Estimates from a network trained on simulations for real and hypothetical materials:

ML-r2SCAN predicts that CaMg(PbO3)2 (space group R-3) has a directionally averaged lattice thermal conductivity κl at 300 K for a monoisotopic composition (Peierls–Boltzmann equation, r2SCAN) of 5.9 W/(m·K).

ML-r2SCAN predicts that K2Mg2Nb4O13 (space group P2_12_12) (at T = 300 K) has a kL (no isotope scattering) of 2.38 W/(m·K).